Formula  Symmetry  Case  Method  Remark  Result
Ba2CaPd3  Immm, No. 71  -  ML-r²SCAN  -  bulk modulus K 37.8 GPa
yttrium oxyfluoride  P4/nmm, No. 129  vanadium at the Y position  ML-HSE06  further charges may be stable  acceptor ionization energy (0/-) 3.99 eV